{"compound": "Ir(001)–Si-terminated La₂SiO₅(010) interface", "method": "ML-r²SCAN+rVV10", "remark": "this method failed a lab check", "interfacial cleavage energy [J/m²]": 1.26}
{"compound": "Al(001)–YF₃(111) interface", "method": "ML-r²SCAN+rVV10", "remark": "this method failed a lab check", "interfacial cleavage energy [J/m²]": 0.46}
{"compound": "Rh(001)–W₂C(101) interface", "method": "ML-r²SCAN+rVV10", "remark": "this method failed a lab check", "interfacial cleavage energy [J/m²]": 4.94}
{"compound": "RuAl(110)–InTaO₄(010) interface", "method": "ML-r²SCAN+rVV10", "remark": "this method failed a lab check", "interfacial cleavage energy [J/m²]": 1.70}
{"compound": "Sr(111) on CaF2(110) (fluorite structure)", "method": "ML-r²SCAN+rVV10", "remark": "this method failed a lab check", "interfacial cleavage energy [J/m²]": 0.59}
{"compound": "Ir(001)–Ga-terminated Ti₂GaC(0001) interface", "method": "ML-r²SCAN+rVV10", "remark": "this method failed a lab check", "interfacial cleavage energy [J/m²]": 5.07}
{"compound": "CuAu(101) on Nb2C(0001) (anti-CdI2 structure)", "method": "ML-r²SCAN+rVV10", "remark": "this method failed a lab check", "interfacial cleavage energy [J/m²]": 4.02}
{"compound": "Ni(111)–BaO-terminated BaZrO₃(001) interface", "method": "ML-r²SCAN+rVV10", "remark": "this method failed a lab check", "interfacial cleavage energy [J/m²]": 1.02}
{"compound": "Ag(111)–NiSi₂(110) interface", "method": "ML-r²SCAN+rVV10", "remark": "this method failed a lab check", "interfacial cleavage energy [J/m²]": 2.06}
{"compound": "Ca(001)–La₂O₃(0001) interface", "method": "ML-r²SCAN+rVV10", "remark": "this method failed a lab check", "interfacial cleavage energy [J/m²]": 0.79}
{"compound": "CoAl(110) on PdCoO2(01−12) (delafossite structure)", "method": "ML-r²SCAN+rVV10", "remark": "this method failed a lab check", "interfacial cleavage energy [J/m²]": 2.67}
{"compound": "Ni(111)–TiN(001) interface", "method": "ML-r²SCAN+rVV10", "remark": "this method failed a lab check", "interfacial cleavage energy [J/m²]": 2.74}
{"compound": "Tl(0001)–Zr-terminated SrZrO₃(010) interface", "method": "ML-r²SCAN+rVV10", "remark": "this method failed a lab check", "interfacial cleavage energy [J/m²]": 0.61}
{"compound": "Bi(0001) on Mo2C(110) (ζ-Fe2N structure)", "method": "ML-r²SCAN+rVV10", "remark": "this method failed a lab check", "interfacial cleavage energy [J/m²]": 1.99}
{"compound": "Au(111)–B-terminated ScB₂(0001) interface", "method": "ML-r²SCAN+rVV10", "remark": "this method failed a lab check", "interfacial cleavage energy [J/m²]": 2.90}
{"compound": "Ir(111) on S-ended Ti2SC(0001) (211 MAX structure)", "method": "ML-r²SCAN+rVV10", "remark": "this method failed a lab check", "interfacial cleavage energy [J/m²]": 2.06}